# A fitted model's guesses for possibly hypothetical materials

ML-r2SCAN+rVV10 predicts that amorphous Zr34S40Te26 (remark: a learned potential made the glass) has a per-atom formation energy of -1.09 eV per atom.

ML-DFT (r2SCAN) predicts that BaLaSi (space group Cmcm) has an estimated band-gap energy of 0.00 eV.

ML-DFT (r2SCAN) gives the (114) Zr5Ti2MnGa6Cu2 surface (space group P4/mmm) an E_vac − EF of 4.16 eV.

ML-DFT (r2SCAN) predicts that Sc2TeO2 (space group Immm) has a mean κ_lat at room temperature with no phonon–isotope scattering (r2SCAN phonon BTE) of 7.9 W/(m K).

ML-r2SCAN+U gives Tl3Bi5O12 (space group P-1) an estimated band-gap energy of 1.73 eV.

ML-hybrid DFT (HSE06) predicts that Cu3TeCl8 (space group C2/m) has an estimated band-gap energy of 0.62 eV.

ML-HSE06+SOC predicts that In0.25Al0.75As/Al0.375Ga0.625As on InP(001) (remark: this method failed a lab check) has a VBO (In0.25Al0.75As relative to Al0.375Ga0.625As) of -0.31 eV.

ML-r2SCAN+rVV10 predicts that Mg3Zn2CdTe6 (space group P63) has an average electron effective mass of 0.181 m0.

ML-DFT (r2SCAN) gives AcWAlO6 (space group P21) an effective mass of holes of 3.5 m0.

an ML model of the study of a defect (r2SCAN, against HSE06's band edges) gives the H interstitial in Ba4Sn3O10 (space group Fmm2) (remark: further charges may be stable) a defect formation energy (DFE) with EF at the center of the band gap, under defect-favoring growth conditions of -0.13 eV.

ML-r2SCAN+U gives GeSn(AsO4)2 (space group I-4m2) (remark: without LO-TO splitting) a top zone-centre optical mode of 909 1/cm.

ML-DFT (r2SCAN) predicts that Dy3Si2O8Cl (space group Pnma) has an effective mass of holes of 3.6 m0.

ML-DFT (r2SCAN) gives the (0001) Sr2Al7In38Sn3 surface (space group P3) a γ_surf of 0.41 J/m2.

ML-r2SCAN+D3 predicts that non-crystalline Ge5Si13As38S44 (at.%) (remark: a learned potential made the glass) has a ΔE_form of -0.23 eV per atom.

ML-DFT (r2SCAN) predicts that the (10-10) RhRu3Te8 surface (space group R-3) has a γ_surf of 0.90 J/m2.

ML-DFT (r2SCAN) predicts that SrRuRhB2 (space group I-4m2) has an E_f of -0.52 eV per atom.

ML-hybrid DFT (HSE06) predicts that LiSi3B6Sb2C (space group P-3m1) has an estimated band-gap energy of 0.95 eV.

ML-r2SCAN+rVV10 with HSE06 band edges predicts that Rh2O3(010) [Pbcn] covered by BiInO3(100) [Pna2_1] has a VBO (BiInO3 relative to Rh2O3) of -0.72 eV.

ML-DFT (r2SCAN) predicts that Y3Fe3As14W2 (space group Cmcm) has an incompressibility of 114 GPa.

ML-r2SCAN+U+rVV10 predicts that the (100) Cu(BrO3)2 surface (space group P-4m2) has an ionization energy of 7.79 eV.

ML-DFT (r2SCAN) gives HfMn2V2Ga2 (space group R-3m) an E_f of -0.31 eV per atom.

ML-hybrid DFT (HSE06) predicts that Mg3BV16O36 (space group P1) has an estimated band-gap energy of 1.92 eV.

ML-r2SCAN on a learned potential's paths predicts that migration of the O interstitial in Cd3Cu4BiO7 (space group R-3) (path: the easiest) has a migration barrier of 0.99 eV.

ML-DFT (r2SCAN) predicts that the a-HfO2–SbSi3 interface, with 4.5 interfacial O atoms per nm² (remark: a learned potential made the glass; this method failed a lab check) has an effective work function of 3.87 eV.

ML-DFT (r2SCAN) predicts that a Pd2Ga/InGaP2(110) Schottky junction has an interfacial energy γ of 0.71 J/m2.

ML-r2SCAN+rVV10 with HSE06 band edges gives Cu(001) on CeO2(110) (fluorite structure) an n-SBH of 0.91 eV.

ML-r2SCAN+rVV10 gives the In(001)–1L SnS2 interface an unrelaxed work of adhesion of 0.86 J/m2.

ML-r2SCAN with HSE06 band edges gives Sr on the Ag site in Sr2YAg5Te6 (space group C2/m) (remark: further charges may be stable) a (+1/0) charge transition level above the VBM of 1.43 eV.

ML-r2SCAN+rVV10 with HSE06 band edges predicts that Re(0001) [P6_3/mmc]/TiS3(001) [P2_1/m] (remark: this method failed a lab check) has an n-SBH of 0.10 eV.

ML-r2SCAN+rVV10 predicts that S and O on each other's sites in C11H10N2O2S2 (space group P-1) (charge: 0) has a defect formation energy E_form of a closely spaced antisite pair of 0.74 eV.

ML-r2SCAN+rVV10 gives VN(001) covered by Ag(001) (remark: this method failed a lab check) a W_sep of 1.35 J/m2.

ML-DFT (r2SCAN) gives Y8Cu7MgO20 (space group P1) an average electron effective mass of 6.4 m0.